Predictions of a model fitted to DFT for possibly hypothetical materials (not simulated directly)

amorphous Si29Ge9Sb5Te57 by ML-r2SCAN with HSE06's shift (remark: a learned potential made the glass; this method failed a lab check) → predicted Eg (Tauc) 1.00 eV